Rough figures, taken from calculations and perturbed at random.

The E$_{bind}$ for (Li$_\text{Zn}$–Na$_\text{Zn}$)$^{2-}$ from Li$_\text{Zn}^{-}$ + Na$_\text{Zn}^{-}$ (energy released on pairing) for zinc-site sodium next to zinc-site lithium in ZnO (remark: Li_Zn probably holds its hole too weakly here; a level of Na_Zn may be missing), according to approximate r2SCAN meta-GGA, is -0.63 eV.
Using approximate PBE0, we find that the E$_{bind}$ for (In$_\text{Zn}$–N$_\text{O}$)$^{+}$ from In$_\text{Zn}^{+}$ + N$_\text{O}^{0}$ (energy released on pairing) for In on Zn's site next to N on O's site in wurtzite ZnO (P63mc) is about 0.5 eV.
In this work, the E$_{bind}$ for (In$_\text{Hf}$–Sn$_\text{Hf}$)$^{-}$ from In$_\text{Hf}^{-}$ + Sn$_\text{Hf}^{0}$ (energy released on pairing) for In on Hf's site next to Sn on Hf's site in monoclinic HfO2 (P21/c) at the approximate r2SCAN meta-GGA level is 0.0 eV.
Q: What is the approximate r2SCAN meta-GGA E$_{bind}$ for (As$_\text{C}$–O$_\text{C}$)$^{0}$ from As$_\text{C}^{+}$ + O$_\text{C}^{-}$ (energy released on pairing) for oxygen on a lattice site next to arsenic on a lattice site in C (Fd$\bar{3}$m, #227) (remark: As_C–O_C(0) has rearranged away from the named sites)? A: 3.46 eV.
At the approximate HSE06 hybrid DFT level, the E$_{bind}$ for Fermi energy at mid-gap (energy released on pairing) for aluminum-site silicon next to arsenic-site carbon in AlAs is about 0.54 eV.
[approximate HSE06 hybrid DFT] The E$_{bind}$ for (Al$_\text{Si}$–Pt$_\text{Si}$)$^{-}$ from Al$_\text{Si}^{-}$ + Pt$_\text{Si}^{0}$ (energy released on pairing) for platinum on a lattice site next to aluminum on a lattice site in Si is about 0.72 eV.
With exchange and correlation described by approximate HSE06 hybrid DFT, the E$_{bind}$ for (La$_\text{Hf}$–Sn$_\text{Hf}$)$^{+}$ from La$_\text{Hf}^{+}$ + Sn$_\text{Hf}^{0}$ (energy released on pairing) for La on Hf's site next to Sn on Hf's site in monoclinic HfO2 (P21/c) (remark: the host may rearrange around La_Hf–Sn_Hf(+1); the host may rearrange around La_Hf(+1)) is -0.15 eV.
The value we adopt for the approximate HSE06 hybrid DFT E$_{bind}$ for Fermi energy at mid-gap (energy released on pairing) of indium-site gallium next to oxygen-site carbon in c-In$_{2}$O$_{3}$ (remark: C_O–Ga_In(+6) may not be converged; C_O(+6) may not be converged) is 1.7 eV.
Approximate r2SCAN meta-GGA predicts the E$_{bind}$ for (P$_\text{Si}$–S$_\text{C}$)$^{2+}$ from P$_\text{Si}^{+}$ + S$_\text{C}^{+}$ (energy released on pairing) for carbon-site sulfur next to silicon-site phosphorus in 4H-SiC to be -0.09 eV.
This section concerns Ga on Ge's site next to a vacancy of O in rutile GeO2 (P42/mnm), whose E$_{bind}$ for (Ga$_\text{Ge}$–Vac$_\text{O}$)$^{+}$ from Ga$_\text{Ge}^{-}$ + Vac$_\text{O}^{2+}$ (energy released on pairing) in approximate r2SCAN meta-GGA is 1.3 eV.
The E$_{bind}$ for Fermi energy at the valence band edge (energy released on pairing) that approximate HSE06 hybrid DFT assigns to a vacant sulfur site next to a vacant sulfur site in cubic ZnS is -1.47 eV.
Note on the lithium interstitial next to boron on a lattice site in Ge: E$_{bind}$ for (B$_\text{Ge}$–Li$_\text{i}$)$^{0}$ from B$_\text{Ge}^{-}$ + Li$_\text{i}^{+}$ (energy released on pairing) with approximate r2SCAN meta-GGA is about 0.45 eV.
For the E$_{bind}$ for (Si$_\text{Ge}$–Vac$_\text{O}$)$^{2+}$ from Si$_\text{Ge}^{0}$ + Vac$_\text{O}^{2+}$ (energy released on pairing) of a vacant oxygen site next to germanium-site silicon in rutile GeO$_{2}$, approximate PBE0 yields 0.21 eV.
The approximate PBE0 prediction for the E$_{bind}$ for (Li$_\text{Zn}$–Sn$_\text{In}$)$^{0}$ from Li$_\text{Zn}^{-}$ + Sn$_\text{In}^{+}$ (energy released on pairing) of Li on Zn's site next to Sn on In's site in InGaZnO4 (P2/m, an ordered alloy) is about 0.5 eV.
For reference, the approximate HSE06 hybrid DFT E$_{bind}$ for Fermi energy at mid-gap (energy released on pairing) for gallium-site zinc next to gallium-site beryllium in GaAs is -0.43 eV.
Property: E$_{bind}$ for (La$_\text{Zr}$–La$_\text{Zr}$)$^{+}$ from La$_\text{Zr}^{0}$ + La$_\text{Zr}^{+}$ (energy released on pairing); system: zirconium-site lanthanum next to zirconium-site lanthanum in ZrHfO$_{4}$ (Pc, #7, ordered alloy) (remark: La_Zr–La_Zr(+1) has rearranged away from the named sites; the host may rearrange around La_Zr–La_Zr(+1); a lower state of La_Zr–La_Zr(+1) may be missing; the host may rearrange around La_Zr(+1)); approximate HSE06 hybrid DFT value: 1.19 eV.
Checked the approximate HSE06 hybrid DFT E$_{bind}$ for (Ta$_\text{Hf}$–Vac$_\text{O}$)$^{3+}$ from Ta$_\text{Hf}^{+}$ + Vac$_\text{O}^{2+}$ (energy released on pairing) for a vacant oxygen site next to hafnium-site tantalum in ZrHfO$_{4}$ (Pc, #7, ordered alloy) and got about 0.2 eV.
Note that the approximate HSE06 hybrid DFT E$_{bind}$ for (F$_\text{O}$–F$_\text{O}$)$^{0}$ from F$_\text{O}^{-}$ + F$_\text{O}^{+}$ (energy released on pairing) for oxygen-site fluorine next to oxygen-site fluorine in α-Al$_{2}$O$_{3}$ (R$\bar{3}$c, #167) is about 1.1 eV.
